Approximate values: calculated results with some random noise added.

[approximate r²SCAN] The change in band lineup (Al₀.₂₅Ga₀.₇₅As minus GaAs) for the Al₀.₂₅Ga₀.₇₅As/GaAs(001) heterojunction with an interfacial N_As defect (0.78×10¹⁴ atoms/cm²) is about 0.0 eV.
In the case of Ca on Hf's site next to interstitial Cu in monoclinic HfO2 (P21/c), the Eb (positive if bound) for n-type limit, EF = Ec from approximate HSE is about 0.53 eV.
In this work, the lowest calculated energy vs. the NN pair (charge +3, separation 4.54 Å) for Al on Ga's site next to a vacancy of N in wurtzite GaN (P63mc) at the approximate r²SCAN level is -0.2 eV.
Checked the approximate HSE Eb (positive if bound) for (C_O-S_O)[0] formed from C_O[0] + S_O[0] for a substitutional S impurity at the O site paired with a substitutional C impurity at the O site in alpha-quartz silicon dioxide (P3₂21, #154) and got about 0.33 eV.
Using approximate HSE, we find that the E(0/2-) - E_VBM for Ga on Hf's site next to La on Zr's site in HfZrO4 (Pc, an ordered alloy) (remark: the host may rearrange around Ga_Hf–La_Zr(0)) is 1.57 eV.
System: Si migration by the interstitial mechanism in WS2 (P63/mmc, bulk 2H, charge 0); functional: approximate r²SCAN; migration barrier ΔEm in all three dimensions (upper limit): about 2.91 eV.
Estimated change in n-type Schottky barrier height for S for Ge in the film (site 15, with 5 Ti and 1 Ge as neighbours) at a contact of amorphous Ti0.50(Si,Ge)0.50 on Si0.5Ge0.5, wide sample 7 (approximate HSE06 + SOC): about -0.06 eV.
Evaluating the metastable E(0/-) - E_VBM for the C self-interstitial paired with Si at a substitutional site in diamond (carbon) with approximate HSE gives about 3.6 eV.
Within approximate r2SCAN+rVV10, the work of interfacial separation for c-BN(100) with a Zr₃GeO₈(001) overlayer comes to about 4.4 J m⁻².
Based on approximate HSE, the E(0/2-) - E_VBM for a substitutional N impurity at the O site paired with a substitutional F impurity at the O site in hexagonal germanium oxide (remark: F_O–N_O(0) has rearranged away from the named sites; at or just beyond a band edge in HSE06) is estimated at 5.6 eV.
In the approximate r²SCAN description of an O vacancy defect paired with a substitutional Hf impurity at the In site in bixbyite indium sesquioxide (Ia-3, #206), the lowest calculated energy vs. the NN pair (charge +3, separation 4.03 Å) is about -0.47 eV.
Modelling the K interstitial paired with a substitutional C impurity at the O site in alpha-quartz silicon dioxide with approximate HSE, one finds that the Eb (positive if bound) for neutral defects is about 3.27 eV.
Question: For the H interstitial paired with a substitutional Cl impurity at the O site in monoclinic zirconium oxide (P2₁/c, #14), what is the E_CBM - E(2+/0) in approximate HSE? Answer: 1.57 eV.
Turning to an O vacancy defect paired with a substitutional Cl impurity at the O site in monoclinic zirconium oxide (P2₁/c, #14), the approximate HSE E(2+/+) - E_VBM amounts to about 4.51 eV.
Note on an O vacancy defect paired with an O vacancy defect in monoclinic indium gallium zinc oxide (P2/m, #10, alloy with ordered site occupancy): metastable E_CBM - E(+/0) with approximate HSE is 0.13 eV.
